Machine-learning estimates, not calculations

According to estimated r2SCAN+rVV10, Fm-3m TaN(100) on Pm-3m ScPt(111) has an ideal work of separation (W_sep) of 2.1 J m⁻².

At the estimated r2SCAN+rVV10 level, K2PtS2(011) [Immm]/thallium indium disulfide (0001) [P6_3/mmc] shows an ideal work of separation (W_sep) of 0.4 J m⁻².

According to estimated r2SCAN+rVV10, Pm-3m ZrIr3(111) on C2/c Pd5B2(100) has an ideal work of separation (W_sep) of 4.3 J m⁻².

At the estimated r2SCAN+rVV10 level, ZrW2(100) [Fd-3m]/Nb3Pt(110) [Pm-3n] shows an ideal work of separation (W_sep) of 4.9 J m⁻².

At the estimated r2SCAN+rVV10 level, Nb4O5(201) [P4_2/nmc]/strontium zinc oxide (100) [Pnma] (remark: this method failed a lab check: work of separation) shows an ideal work of separation (W_sep) of 1.4 J m⁻².

At the estimated r2SCAN+rVV10 level, P4/mcc TaTe4(110) on P42/mnm SnO2(110) (remark: this method failed a lab check: work of separation) shows an ideal work of separation (W_sep) of 0.4 J m⁻².

At the estimated r2SCAN+rVV10 level, SrN6(011) [Fddd]/InGaAs2(112) [P-4m2] [zincblende (110)] shows an ideal work of separation (W_sep) of 0.6 J m⁻².

At the estimated r2SCAN+rVV10 level, Pmc21 ScAlN2(010) [wurtzite (10-10)] on P213 OsSi(100) shows an ideal work of separation (W_sep) of 2.6 J m⁻².